Machine-learning estimates, not calculations

{"formula": "β-Ga2O3", "case": "nearest-neighbour configuration of one Cu atom in place of a host Ga atom and La at a site normally held by Ga", "xc": "estimated HSE06", "binding energy (positive if they attract) (Fermi level at the host's own trapped hole's level) [eV]": 0.33}
{"formula": "WS2", "case": "interstitial Ta carrying total charge -1, bulk 2H", "xc": "ML-estimated r2SCAN", "migration energy [eV]": 1.62}